BiSc3Se6 [#148] was studied in ML-r2SCAN+rVV10 and r2SCAN, where its frequency ω of the strongest infrared-active mode equals 201 cm-1.
CaSeO4 [P21/c] was studied in ML-r²SCAN, where its frequency ω of the strongest infrared-active mode equals 862 cm-1.